ML estimates for real and hypothetical materials (not first-principles results):

When AsSSe2W [R3m] is calculated with ML-HSE06+D3, the predicted E_gap is 1.0 eV.

We ran ML-HSE06 on Al5O12Tl3 [P2_1] and found that its predicted E_gap is 2.7 eV.

When Ca2GeRh4Sn3 [P-4m2] is calculated with ML-HSE06, the predicted E_gap is 0.0 eV.

We ran ML-DD-r²SCANH with spin-orbit coupling on Cl2Hg3O2 [P2_1/c] and found that its predicted E_gap is 1.8 eV.

When CsGe4BSe10 [Pnnm] is calculated with ML-HSE06, the predicted E_gap is 2.5 eV.

When Al2B7C6LiSi [R3m] is calculated with ML-HSE06, the predicted E_gap is 1.2 eV.

When AuCo6H4Rb3Te16 [P1] is calculated with ML-HSE06, the predicted E_gap is 0.8 eV.

We ran ML-HSE06 on Ca4Zr3Sc2Nb2ZnO13 [C2/m] and found that its predicted E_gap is 1.3 eV.

When HfSe4Sr2 [P4_2/ncm] is calculated with ML-HSE06, the predicted E_gap is 1.3 eV.

When RuBr2F2 [P-43m] is calculated with ML-HSE06, the predicted E_gap is 1.9 eV.

When MnO6Pd3 [P2/m] is calculated with ML-HSE06, the predicted E_gap is 0.9 eV.

We ran ML-HSE06 on Mg7O8V [Fm-3m] and found that its predicted E_gap is 3.2 eV.

When BaAg2PuCl8 [P-1] is calculated with ML-HSE06, the predicted E_gap is 1.2 eV.

We ran ML-HSE06 on AlNiYZn [Pmmm] and found that its predicted E_gap is 0.0 eV.

We ran ML-HSE06 on La2ZnSnO6 [R-3] and found that its predicted E_gap is 4.9 eV.

When Ag3F6Mg [P2_1/c] is calculated with ML-HSE06, the predicted E_gap is 1.7 eV.

We ran ML-HSE06 on CaO9Os3 [P-3c1] and found that its predicted E_gap is 0.0 eV.

We ran ML-HSE06 on AuCa2F6 [C2/m] and found that its predicted E_gap is 2.7 eV.

We ran ML-HSE06 on Bi7Pd8Y8Zn [F-43m] and found that its predicted E_gap is 0.0 eV.

We ran ML-HSE06 on LiUBrCl4 [C2/m] and found that its predicted E_gap is 3.2 eV.

When Be5SeTe4 [P3m1] is calculated with ML-HSE06, the predicted E_gap is 2.4 eV.

When CaY2HfO6 [R3] is calculated with ML-HSE06, the predicted E_gap is 6.3 eV.

We ran ML-HSE06 on BeCrRbS3 [Pm] and found that its predicted E_gap is 2.5 eV.

When AlAt2Br12Ga [Cm] is calculated with ML-HSE06, the predicted E_gap is 2.7 eV.